Estimated by a model fitted to DFT

{"compound": "c-BN", "system": "first-neighbour pair formed by a single N interstitial and the Cl-on-N substitution", "method": "ML-predicted HSE06", "neutral binding energy [eV]": 4.3}
{"compound": "monoclinic HfO2", "system": "N atom occupying an O site next to substitutional Na on the Hf sublattice", "method": "ML-HSE06", "binding energy (positive if they attract) (between neutral defects) [eV]": 3.97}